# Values estimated by a neural network for possibly hypothetical materials (not calculations)

ML-r²SCAN run on ZrPd3Pt (P63/m) finished: DOS at EF = 0.393 per eV per atom
ML-r²SCAN run on Bi2Ir2In3Al (Cm) finished: DOS at EF = 0.355 per eV per atom
ML-r²SCAN run on Sr2HfAu (Cmcm) finished: DOS at EF = 0.75 per eV per atom
ML-r²SCAN run on Sc2Pt2Au3Al (Cm) finished: DOS at EF = 0.421 per eV per atom
ML-r²SCAN run on YZnTl3 (I4mm) finished: DOS at EF = 0.336 per eV per atom
ML-r²SCAN run on La3PdGe2 (Pnma) finished: DOS at EF = 0.334 per eV per atom
ML-r²SCAN run on SrRuZn3 (C2/m) finished: DOS at EF = 0.276 per eV per atom
ML-r²SCAN run on Ag3Tl (Fm-3m) finished: DOS at EF = 0.258 per eV per atom
ML-r²SCAN run on Ca2Rh2ZnSn3 (Cm) finished: DOS at EF = 0.422 per eV per atom
ML-r²SCAN run on Ga2Ag3Sn2 (C2/m) finished: DOS at EF = 0.303 per eV per atom
ML-r²SCAN run on Mg8Ni2PdSi4 (I-42m) finished: DOS at EF = 0.258 per eV per atom
ML-r2SCAN+rVV10 run on Sn3Ge9BiAs3Ir2 (P4/mmm) finished: DOS at EF = 0.319 per eV per atom